Properties predicted by machine learning for real and hypothetical materials

amorphous zinc germanium tungsten oxide (Ge/(Zn+Ge+W) = 0.36, W/(Zn+Ge+W) = 0.16) was studied in ML-r2SCAN+rVV10 (remark: a learned potential made the glass), where its bond length (mean) equals 1.887 angstrom. Within ML-r2SCAN, Y3Al9InGaSbPt5 (P21/m, No. 11) is found to have a R(550 nm) of 48.9 %. Within ML-r2SCAN, YSbO3 (Ama2, No. 40) is found to have an electronic polarisability of 10.2 Å³ per formula unit. VAs2O6 (P21, No. 4) was studied in ML-r2SCAN+U, where its E(lowest non-FM order) − E(FM) equals -2 meV per magnetic atom.